1. RbSe₂ (I4̄2d): ML-r2SCAN+rVV10 DOS effective mass md* of the conduction band 4 m_e